| crystal | symmetry | system | method | remark | result |
|---|---|---|---|---|---|
| Si3Se7 glass | - | - | ML-r2SCAN meta-GGA | a learned potential made the glass | static dielectric constant 5.75 |
| Te33Se64S3 glass | - | - | ML-r2SCAN with HSE06's shift | a learned potential made the glass; this method failed a lab check | estimated Tauc gap 0.89 eV |
| Heusler Ni2HfGa | - | - | ML-PBEsol + SOC | - | resistivity at 300 K 65 μΩ cm |
| Y3Mg4Zn2Si3 | Pmn21 | - | ML-r2SCAN meta-GGA | - | bulk modulus 69 GPa |
| interface of InAs1−xPx (x = 0.8125) with MgS1−xSex (x = 0.0625) on GaAs0.625Sb0.375(001) | - | - | ML-HSE06 + SOC | this method failed a lab check | electron barrier from the first layer into the second 0.97 eV |
| La2SiO4S | Pbcm, No. 57 | temperature: 300 | ML-r2SCAN meta-GGA | - | mean lattice thermal conductivity with one isotope of each element at 300 K by the Boltzmann equation in r2SCAN 2.28 W/(m K) |
| Si–B–Zr–O–N glass (22.6 at.% Si, 11.5 at.% B, 3 at.% Zr, 52.3 at.% O and 10.7 at.% N) | - | - | ML-r2SCAN+rVV10 | a learned potential made the glass | formation energy -2.52 eV/atom |
| AgFeS2 (silver iron disulfide) | Ibam, No. 72 | (010) surface | an ML model of the study of adsorption in HSE06+D4 (starting from r2SCAN's structures) | - | adsorption energy of CO by HSE06+D4 -0.26 eV |
| film of tantalum on 4H-SiC(0001) | - | - | ML-r2SCAN with HSE06 band edges | this method failed a lab check | electron barrier 0.80 eV |
| CaZnTi2O6 | C2/c, No. 15 | - | ML-r2SCAN meta-GGA | - | electronic permittivity 3.92 |
| Sc6Hf3Ge2C6 | C2/m, No. 12 | - | ML-r2SCAN meta-GGA | - | bulk modulus 128 GPa |
| BaFPO3·F2O | P21/c, No. 14 | - | ML-r2SCAN+rVV10 | - | mean electron mass 0.60 electron masses |
| Mn3Al2Sb3O14 | P21, No. 4 | - | ML-HSE06 hybrid DFT | - | electronic permittivity 3.97 |
| Sc2SbIr5H2 | P4/mbm, No. 127 | - | ML-r2SCAN meta-GGA | - | plasma frequency 3.76 eV |
| Sc9Ti3N13 | R3 | neutral N vacancy, N-rich | ML-r2SCAN meta-GGA | - | defect formation energy 2.09 eV |
| Ge4SbSe5 glass | - | - | an ML model of a learned potential | - | density 4.78 g/cm³ |
| Ag2SeS3 | Cc | - | ML-r2SCAN+rVV10, averaged at 300 K | - | mean hole mass 1.53 mₑ |
| Y–La–Al–Mg–O glass (32.13 at.% Y, 4.42 at.% La, 2.81 at.% Al, 0.8 at.% Mg and 59.84 at.% O) | - | - | an ML model of a learned potential | - | density 4.90 g/cm³ |
| Ba6Cu17Si6Ge5 | Fmmm | - | ML-r2SCAN meta-GGA | - | mean linear thermal expansion at 300 K 16.4 ppm/K |
| Ge3La4 | Fd-3m, No. 227 | - | ML-r2SCAN+rVV10 | - | bulk modulus 51.0 GPa |
| film of LaRh2 on aluminum nitride (10-10) | - | - | ML-r2SCAN with HSE06 band edges | this method failed a lab check | electron barrier 3.11 eV |
| RbSb2O4(PO4) | P-3, No. 147 | - | ML-r2SCAN meta-GGA | - | shear modulus 39.1 GPa |
| NaAg2VBr6 | R3, No. 146 | - | ML-HSE06 hybrid DFT | - | estimated band gap 2.20 eV |
| Y3HfCo6P6Ru2 | Immm, No. 71 | - | ML-r2SCAN meta-GGA | - | bulk modulus 183 GPa |